Estimates for ideal, clean interfaces

Formula	Theory	Remark	Result
niobium gallium carbide (0001) on top of cubic tantalum nitride (100)	ML-r²SCAN+rVV10	-	interface separation energy 3.62 J/m2
copper(II) sulfide (0001) on top of ruthenium(0001)	ML-r²SCAN+rVV10	-	interface separation energy 2.53 J/m2
indium(I) iodide (010) on top of silica(100) [I-42d]	ML-r²SCAN+rVV10	-	interface separation energy 1.08 J/m2
P-31c Ti6O(10-10) on Cmcm CaTi2O4(001)	ML-r²SCAN+rVV10	-	interface separation energy 3.08 J/m2
Fm-3m SrF2(110) on R-3m SrCN2(11-20)	ML-r²SCAN+rVV10	-	interface separation energy 0.66 J/m2
P-6m2 NbN(10-10) on Cmcm CaPtO3(110)	ML-r²SCAN+rVV10	this method failed a lab check: work of separation	interface separation energy 2.53 J/m2
calcium metaantimonate (11-20) on top of hafnium trisulfide (001)	ML-r²SCAN+rVV10	-	interface separation energy 0.28 J/m2
lutetium monosulfide (100) on top of cuprous chromite (1-102)	ML-r²SCAN+rVV10	this method failed a lab check: work of separation	interface separation energy 1.41 J/m2
SrPd<sub>2</sub>(100) on top of aluminum(111)	ML-r²SCAN+rVV10	-	interface separation energy 2.79 J/m2
Cmcm SrSn(111) on Pm-3m RuAl(100)	ML-r²SCAN+rVV10	-	interface separation energy 3.19 J/m2
gallium(II) sulfide (0001) on top of Ba<sub>2</sub>PdF<sub>6</sub>(100)	ML-r²SCAN+rVV10	-	interface separation energy 0.17 J/m2
gold(111) on top of magnesium tungstate (110)	ML-r²SCAN+rVV10	this method failed a lab check: work of separation	interface separation energy 0.46 J/m2
Cu<sub>2</sub>SnTe<sub>3</sub>(010) on top of zirconium disilicide (001)	ML-r²SCAN+rVV10	-	interface separation energy 1.1 J/m2
YCo<sub>5</sub>(10-10) on top of copper(II) sulfide (0001)	ML-r²SCAN+rVV10	-	interface separation energy 3.58 J/m2
Nb<sub>3</sub>Te<sub>4</sub>(10-10) on top of tellurium trioxide (01-12)	ML-r²SCAN+rVV10	this method failed a lab check: work of separation	interface separation energy 3.38 J/m2
manganese aluminum (001) on top of hexagonal gallium nitride (10-10)	ML-r²SCAN+rVV10	this method failed a lab check: work of separation	interface separation energy 2.52 J/m2
bcc tungsten(111) on top of CaGa<sub>4</sub>O<sub>7</sub>(20-1)	ML-r²SCAN+rVV10	this method failed a lab check: work of separation	interface separation energy 2.78 J/m2
niobium arsenide (001) on top of copper aluminum ditelluride (001)	ML-r²SCAN+rVV10	this method failed a lab check: work of separation	interface separation energy 2.46 J/m2
magnesium(0001) on top of AuSn(0001)	ML-r²SCAN+rVV10	-	interface separation energy 2.17 J/m2
dicobalt boride (101) on top of zirconium monogermanide (001)	ML-r²SCAN+rVV10	-	interface separation energy 3.09 J/m2
Pa-3 MgSe2(100) on P63mc BeO(11-20)	ML-r²SCAN+rVV10	-	interface separation energy 0.43 J/m2
lanthanum monotelluride (100) on top of HfRu(100)	ML-r²SCAN+rVV10	-	interface separation energy 2.88 J/m2
titanium monoselenide (10-10) on top of Cr<sub>5</sub>B<sub>3</sub>(001)	ML-r²SCAN+rVV10	-	interface separation energy 3.5 J/m2
lanthanum(001)/TaN-terminated ε-TaN-type tantalum nitride (11−21)	ML-r²SCAN+rVV10	this method has passed no lab check, and failed one on pairs that react	work of interfacial separation per unit area 2.91 J/m2
Fm-3m KF(100) on I-42d MgSiAs2(001)	ML-r²SCAN+rVV10	-	interface separation energy 0.17 J/m2
titanium aluminide (101) on top of potassium hexachlorostannate (110)	ML-r²SCAN+rVV10	this method failed a lab check: work of separation	interface separation energy 1.27 J/m2
I4/m Zr5Te4(110) on Pna21 ZnCl2(110)	ML-r²SCAN+rVV10	this method failed a lab check: work of separation	interface separation energy 0.6 J/m2
mercuric fluoride (111) on top of magnesium orthogermanate (110)	ML-r²SCAN+rVV10	-	interface separation energy 2.45 J/m2
Pm-3m HoMg(110) on P4/mmm FePt(100)	ML-r²SCAN+rVV10	-	interface separation energy 4.08 J/m2
Zr<sub>5</sub>Al<sub>3</sub>C(10-10) on top of zirconium(0001)	ML-r²SCAN+rVV10	-	interface separation energy 3.34 J/m2
Ag<sub>2</sub>BaS<sub>2</sub>(10-11) on top of Sr<sub>2</sub>In<sub>2</sub>O<sub>5</sub>(100)	ML-r²SCAN+rVV10	-	interface separation energy 0.93 J/m2
Pd<sub>13</sub>Te<sub>3</sub>(111) on top of tantalum(111)	ML-r²SCAN+rVV10	-	interface separation energy 5.41 J/m2